# ML-estimated static dielectric constant of Ba$_{3}$Gd$_{6}$O$_{19}$Pt$_{3}$Si$_{2}$: 19
The ML-estimated static dielectric constant of BiNbSe$_{4}$ is 37.6 (room temperature).
<!-- K$_{0.97}$Rb$_{0.03}$ZnF$_{3}$ ML-estimated static dielectric constant: 8.1 -->
One useful number: EuNbO$_{6}$Ti has an ML-estimated static dielectric constant of 53.